Machine-learning estimates, not calculations

crystal	symmetry	system	functional	remark	result
low quartz (silicon dioxide)	-	vacancy–nitrogen defect pair (V(O)–N(i))	ML-predicted hybrid DFT (HSE06)	shallow levels aren't counted	(+1/0) defect level above the top of the valence band 4.25 eV
alpha-quartz germania	P3121	zirconium–fluorine defect pair (Zr(Ge)–F(i))	surrogate hybrid DFT (HSE06)	shallow levels aren't counted	(+1/0) defect level above the top of the valence band 0.89 eV
4H-SiC	P63mc	Ge on Si's site next to interstitial Si	surrogate hybrid DFT (HSE06)	shallow levels aren't counted	(+1/0) defect level above the top of the valence band 2.26 eV
magnesia	-	chlorine–scandium defect pair (ClO–ScMg)	estimated hybrid DFT (HSE06)	shallow levels aren't counted	(+2/+1) defect level above the top of the valence band 5.47 eV
2H-tungsten diselenide	-	carbon–lithium defect pair (CSe–LiW)	ML-estimated hybrid DFT (HSE06)	shallow levels aren't counted	(0/-1) defect level above the top of the valence band 0.53 eV
theta-aluminum oxide	-	molybdenum–fluorine defect pair (Mo(Al)–F(i))	estimated hybrid DFT (HSE06)	shallow levels aren't counted	(+1/0) defect level above the top of the valence band 2.54 eV
baddeleyite (zirconium dioxide)	-	aluminum–boron defect pair (AlZr–BZr)	estimated hybrid DFT (HSE06)	shallow levels aren't counted	(+2/+1) defect level above the top of the valence band 0.66 eV
monoclinic hafnia	-	silicon–tellurium defect pair (SiHf–TeO)	ML-predicted hybrid DFT (HSE06)	shallow levels aren't counted	(+4/+2) defect level above the top of the valence band 1.63 eV
c-boron nitride	-	cadmium–cobalt defect pair (Cd(B)–Co(i))	ML-predicted hybrid DFT (HSE06)	shallow levels aren't counted	(0/-1) defect level above the top of the valence band 5.32 eV
sinoite (disilicon dinitride oxide)	-	vacancy–vacancy defect pair (VN–VO)	ML-hybrid DFT (HSE06)	shallow levels aren't counted	(+3/+1) defect level above the top of the valence band 0.7 eV
β-gallium(III) oxide	-	barium–sodium defect pair (BaGa–NaGa)	ML-hybrid DFT (HSE06)	shallow levels aren't counted	(0/-1) defect level above the top of the valence band 1.52 eV
anatase (titania)	-	carbon–lanthanum defect pair (CO–LaTi)	surrogate hybrid DFT (HSE06)	shallow levels aren't counted	(-1/-3) defect level above the top of the valence band 3.62 eV
ordered Hf0.5Zr0.5O2	Pc	fluorine–cobalt defect pair (F(O)–Co(i)), chemically ordered alloy	surrogate hybrid DFT (HSE06)	shallow levels aren't counted	(+3/+2) defect level above the top of the valence band 2.5 eV
beta-silicon nitride	-	aluminum–manganese defect pair (Al(Si)–Mn(i))	ML-hybrid DFT (HSE06)	shallow levels aren't counted	(+1/0) defect level above the top of the valence band 2.44 eV
germanium	-	complex formed by a vanadium substitutional and oxygen in an interstitial position	ML-estimated hybrid DFT (HSE06)	shallow levels aren't counted	(+1/-1) defect level above the top of the valence band 0.47 eV
cubic yttria	Ia-3	arsenic–tungsten defect pair (AsY–WY)	surrogate hybrid DFT (HSE06)	shallow levels aren't counted	(+2/+1) defect level above the top of the valence band 3.05 eV